Estimated by a model fitted to DFT

When B on Hf's site next to Te on O's site in monoclinic HfO2 (space group P21/c) is calculated with estimated HSE06 (remark: shallow levels aren't counted), the (+3/+5) CTL below the CBM is 4.58 eV.